compound & method & remark & result \\
\hline
Hg$_{0.3125}$Cd$_{0.125}$Mg$_{0.5625}$S$_{0.4375}$Se$_{0.5625}$/GaP$_{0.8125}$As$_{0.1875}$ heterojunction on a (001) GaAs$_{0.375}$Sb$_{0.625}$ substrate & ML-HSE06 + SOC & this method failed a lab check & VBO (Hg$_{0.3125}$Cd$_{0.125}$Mg$_{0.5625}$S$_{0.4375}$Se$_{0.5625}$ relative to GaAs$_{0.1875}$P$_{0.8125}$) -1.2 eV \\
Al$_{0.4375}$Ga$_{0.5625}$Sb$_{0.5625}$P$_{0.4375}$/Ga$_{0.375}$Al$_{0.625}$As heterojunction on a (001) GaAs substrate & ML-HSE06 + SOC & this method failed a lab check & VBO (Al$_{0.4375}$Ga$_{0.5625}$Sb$_{0.5625}$P$_{0.4375}$ relative to Al$_{0.625}$Ga$_{0.375}$As) 0.7 eV \\
GaSb/Al$_{0.4375}$In$_{0.5625}$As heterojunction on a (001) GaAs substrate & ML-HSE06 + SOC & this method failed a lab check & VBO (GaSb relative to In$_{0.5625}$Al$_{0.4375}$As) 1.2 eV \\
GaSb$_{0.9375}$As$_{0.0625}$/GaSb$_{0.4375}$As$_{0.5625}$ heterojunction on a (001) InP substrate & ML-HSE06 + SOC & this method failed a lab check & VBO (GaAs$_{0.0625}$Sb$_{0.9375}$ relative to GaAs$_{0.5625}$Sb$_{0.4375}$) 0.4 eV \\
ZnSe/Zn$_{0.4375}$Mg$_{0.5625}$S$_{0.5625}$Te$_{0.4375}$ heterojunction on a (001) GaAs substrate & ML-HSE06 + SOC & this method failed a lab check & VBO (ZnSe relative to Zn$_{0.4375}$Mg$_{0.5625}$S$_{0.5625}$Te$_{0.4375}$) -0.4 eV \\
Ga$_{0.5625}$Al$_{0.4375}$Sb/Ga$_{0.125}$Al$_{0.875}$Sb heterojunction on a (110) Al$_{0.875}$Ga$_{0.125}$Sb substrate & ML-HSE06 + SOC & this method failed a lab check & VBO (Al$_{0.4375}$Ga$_{0.5625}$Sb relative to Al$_{0.875}$Ga$_{0.125}$Sb) 0.2 eV \\
In0.75Ga0.25As/Al0.875Ga0.125As0.3125Sb0.6875 on GaSb(001) & ML-HSE06 + SOC & this method failed a lab check & VBO (In$_{0.75}$Ga$_{0.25}$As relative to Al$_{0.875}$Ga$_{0.125}$As$_{0.3125}$Sb$_{0.6875}$) 0.0 eV \\
In$_{0.25}$Al$_{0.75}$As$_{0.3125}$P$_{0.6875}$/AlSb$_{0.4375}$As$_{0.5625}$ heterojunction on a (001) GaSb substrate & ML-HSE06 + SOC & this method failed a lab check & VBO (In$_{0.25}$Al$_{0.75}$As$_{0.3125}$P$_{0.6875}$ relative to AlAs$_{0.5625}$Sb$_{0.4375}$) -0.3 eV \\
Hg0.5Mg0.5S/In0.875Ga0.125P on Ge(110) & ML-HSE06 + SOC & this method failed a lab check & VBO (Hg$_{0.5}$Mg$_{0.5}$S relative to In$_{0.875}$Ga$_{0.125}$P) -1.0 eV \\
Mg$_{0.3125}$Zn$_{0.6875}$Se/CdS heterojunction on a (001) In$_{0.5}$Al$_{0.5}$As$_{0.0625}$P$_{0.9375}$ substrate & ML-HSE06 + SOC & this method failed a lab check & VBO (Zn$_{0.6875}$Mg$_{0.3125}$Se relative to CdS) 0.3 eV \\
Al$_{0.25}$Ga$_{0.75}$As$_{0.4375}$Sb$_{0.5625}$/GaAs heterojunction on a (001) MgSe substrate & ML-HSE06 + SOC & this method failed a lab check & VBO (Al$_{0.25}$Ga$_{0.75}$As$_{0.4375}$Sb$_{0.5625}$ relative to GaAs) 0.2 eV \\
Si0.9375Ge0.0625/Ge on Si0.21875Ge0.78125(110) & ML-HSE06 + SOC & this method failed a lab check & VBO (Si$_{0.9375}$Ge$_{0.0625}$ relative to Ge) -0.7 eV \\
InP$_{0.5}$As$_{0.5}$/Al$_{0.1875}$In$_{0.8125}$P heterojunction on a (110) GaAs substrate & ML-HSE06 + SOC & this method failed a lab check & VBO (InAs$_{0.5}$P$_{0.5}$ relative to In$_{0.8125}$Al$_{0.1875}$P) 0.5 eV \\
Cd0.5Mg0.5S0.9375Te0.0625/In0.5Ga0.5As0.625P0.375 on InP(001) & ML-HSE06 + SOC & this method failed a lab check & VBO (Cd$_{0.5}$Mg$_{0.5}$S$_{0.9375}$Te$_{0.0625}$ relative to In$_{0.5}$Ga$_{0.5}$As$_{0.625}$P$_{0.375}$) -1.3 eV \\
AlSb/In0.25Al0.75As on GaSb(001) & ML-HSE06 + SOC & this method failed a lab check & VBO (AlSb relative to In$_{0.25}$Al$_{0.75}$As) 0.4 eV \\
Ga$_{0.875}$In$_{0.125}$As/ZnTe$_{0.0625}$Se$_{0.9375}$ heterojunction on a (001) In$_{0.4375}$Ga$_{0.5625}$P substrate & ML-HSE06 + SOC & this method failed a lab check & VBO (In$_{0.125}$Ga$_{0.875}$As relative to ZnSe$_{0.9375}$Te$_{0.0625}$) 0.8 eV \\